Estimates for ideal, clean interfaces

Q: What does surrogate r²SCAN+rVV10 give for DyCl3(010) (Cmcm) on top of CuInSe2(110) (I-42d)?
A: The work of separation is 0.2 J/m².

Task: estimate the surrogate r²SCAN+rVV10 result for Mg(0001) on AlF3(01−12) (rhombohedral trifluoride structure) (remark: this method failed a lab check: a work of adhesion's change between two substrates).
Answer: work of separation 0.5 J/m²

Q: What does surrogate r²SCAN+rVV10 give for SnSe2(0001) (P-3m1) on top of Ag3PS4(010) (Pmn21)?
A: The work of separation is 0.3 J/m².

Task: estimate the surrogate r²SCAN+rVV10 result for AlInP2(001) (P-4m2) [zincblende (100)] on top of Li2Te(111) (Fm-3m).
Answer: work of separation 0.8 J/m²

Task: estimate the surrogate r²SCAN+rVV10 result for MgCl2(0001) (P-3m1) on top of BaGeF6(11-20) (R-3m).
Answer: work of separation 0.2 J/m²

Task: estimate the surrogate r²SCAN+rVV10 result for TbTe(100) (Fm-3m) on top of BiF3(010) (Pnma) (remark: this method failed a lab check: work of separation).
Answer: work of separation 1.2 J/m²

Q: What does surrogate r²SCAN+rVV10 give for P-62m Pd2Ge(10-10) on I-43d Y2C3(110)?
A: The work of separation is 2.9 J/m².

Q: What does surrogate r²SCAN+rVV10 give for FeAl6(100) (Cmcm) on top of Ti(0001) (P63/mmc)?
A: The work of separation is 3.7 J/m².

Task: estimate the surrogate r²SCAN+rVV10 result for Cs2P3(001) (Fmmm) on top of BAsO4(100) (I-4).
Answer: work of separation 0.6 J/m²

Q: What does surrogate r²SCAN+rVV10 give for NbPd3(001) (I4/mmm) on top of Si3N4(10-10) (P31c) (remark: this method failed a lab check: work of separation)?
A: The work of separation is 3.1 J/m².

Task: estimate the surrogate r²SCAN+rVV10 result for Ga(100) (Cmce) on top of La3TaO7(110) (Cmcm) (remark: this method failed a lab check: work of separation).
Answer: work of separation 1.2 J/m²

Task: estimate the surrogate r²SCAN+rVV10 result for ZrRh3(100) (Pm-3m) on top of VB2(10-11) (P6/mmm).
Answer: work of separation 4.3 J/m²

Q: What does surrogate r²SCAN+rVV10 give for La10Si8O3(10-10) (P6/mmm) on top of CaAg(111) (Cmcm)?
A: The work of separation is 1.4 J/m².

Q: What does surrogate r²SCAN+rVV10 give for ThRh3(110) (Pm-3m) on top of FeNi3(100) (Pm-3m)?
A: The work of separation is 4.5 J/m².

Q: What does surrogate r²SCAN+rVV10 give for P-6m2 WC(10-10) on Pmn21 AgCu2PS4(010) (remark: this method failed a lab check: work of separation)?
A: The work of separation is 1.1 J/m².

Task: estimate the surrogate r²SCAN+rVV10 result for Sb2Te(0001) (P-3m1) on top of Dy2O2Te(102) (I4/mmm) (remark: this method failed a lab check: work of separation).
Answer: work of separation 0.3 J/m²